Approximate values from a learned model.

With ML-r2SCAN+rVV10, we obtain for Si2AsSb4 in P-42m an energy of formation of 0.15 eV per atom.